These calculated values have been blurred a little, so none is exact.

The approximate r2SCAN meta-GGA result for the work per unit area to separate the interface without relaxation of a crystalline Ru3Ni/a-HfO2 gate stack, with 2 O/nm² at the interface (remark: a learned potential made the glass) is about 1.51 J/m².
The approximate r2SCAN+rVV10 with HSE06 band edges result for the electron barrier height of the interface between CuPd(110) and Si2N2O(110) is 4.38 eV.
For a-Pt0.50Si0.50/Si interface model 2 with B_Si in plane 3 (site 4, 4 Si in the first shell), approximate HSE06 + SOC gives the segregation energy with respect to a bulk site as about -0.19 eV.
The entry for Zn substituting for Ge or Si at the Si0.75Ge0.25/Si(001) heterointerface (1.69×10¹⁴ cm⁻²) (remark: the alloy is an ordered stand-in) records the approximate HSE06 hybrid DFT impurity energy in bulk Si0.75Ge0.25 relative to bulk silicon as -0.39 eV.
The entry for As on Si's site next to Te on Si's site in diamond cubic Si (Fd-3m) records the approximate HSE06 hybrid DFT binding energy Eb for neutral defects (> 0 is attractive) as 0.29 eV.
Note that the approximate r2SCAN meta-GGA shift in band alignment of Al0.5Ga0.5As with respect to GaAs for B in place of Al or Ga at the interface of Al0.5Ga0.5As on GaAs(001) (0.78×10¹⁴ per cm²) is -0.01 eV.
In the approximate HSE06 hybrid DFT description of P on Si's site next to a vacancy of C in 4H-SiC (P63mc), the binding energy Eb for Fermi level at the valence band maximum (> 0 is attractive) is -0.55 eV.
According to approximate PBE0, the binding energy Eb for (C(Al)-Zn(Al))^{×} from C(Al)^{•} + Zn(Al)′ (> 0 is attractive) for C on Al's site next to Zn on Al's site in alpha-Al2O3 (R-3c) equals about 0.8 eV.
With the approximate dielectric-dependent hybrid + SOC functional, the valence band lineup (Na0.5Ag0.5TaO3 measured from NaTaO3) for Na0.5Ag0.5TaO3/NaTaO3 on NaTaO3(001) works out to 0.91 eV.
For the In0.4375Ga0.5625P0.875Sb0.125/Al0.375Ga0.625As0.625P0.375 interface, (001) orientation, at the in-plane lattice constant of GaAs, approximate HSE06 + SOC gives the conduction band lineup (Al0.375Ga0.625As0.625P0.375 measured from In0.4375Ga0.5625P0.875Sb0.125) as 0.11 eV.
